Surrogate-model predictions

- I4/mmm WSi2(110) on I4/mmm Mn2Au(001): ML-predicted r2SCAN+rVV10 interface separation energy 3.34 J/m²
- B2 HoRh(110) on a tetragonal NbP(001) substrate: ML-predicted r2SCAN+rVV10 interface separation energy 3.51 J/m²
- cubic ScAl$_{3}$(111) on a bcc Na(110) substrate: ML-predicted r2SCAN+rVV10 interface separation energy 0.97 J/m²
- tetragonal Ta$_{2}$Ni(110) on a hcp Os(10$\bar{1}$1) substrate: ML-predicted r2SCAN+rVV10 interface separation energy 6.57 J/m²
- F-43m BeS(110) on Fd-3m C(100): ML-predicted r2SCAN+rVV10 interface separation energy 1.81 J/m²
- NiGe(111) with a Co(0001) overlayer: ML-predicted r2SCAN+rVV10 (remark: this method has passed no lab check, and failed one on pairs that react) work of interfacial separation per unit area 3.4 J/m²
- hexagonal HfB$_{2}$(0001) on a MAX-phase Ti$_{2}$GaN(0001) substrate: ML-predicted r2SCAN+rVV10 interface separation energy 8.79 J/m²
- cubic VH$_{2}$(110) on a cubic Ca$_{3}$BiN(110) substrate: ML-predicted r2SCAN+rVV10 (remark: this method failed a lab check: work of separation) interface separation energy 1.73 J/m²
- cubic CsF(100) on a tetragonal GeO$_{2}$(101) substrate: ML-predicted r2SCAN+rVV10 interface separation energy 0.36 J/m²
- Pm-3m SrHg(100) on P63/mmc Ti3AlC2(0001): ML-predicted r2SCAN+rVV10 interface separation energy 2.61 J/m²
- Pmmn Cu3Al(021) on Fm-3m CaSe(100): ML-predicted r2SCAN+rVV10 (remark: this method failed a lab check: work of separation) interface separation energy 1.09 J/m²
- Pnnm CrB4(101) on I213 Hg3S2Cl2(100): ML-predicted r2SCAN+rVV10 (remark: this method failed a lab check: work of separation) interface separation energy 1.28 J/m²